ML estimates for real and hypothetical materials (not simulated directly)

We ran ML-r2SCAN with hybrid band edges on the interface between a-Sr0.7Al0.3O1.59N0.18 and GaN (remark: a learned potential made the glass; this method failed a lab check) and found that its conduction band offset (insulator relative to the semiconductor) is 1.68 eV.
When the NbAu2/InAlP2(001) interface is calculated with ML-r2SCAN with HSE06 band edges (remark: this method failed a lab check), the n-SBH is 1.14 eV.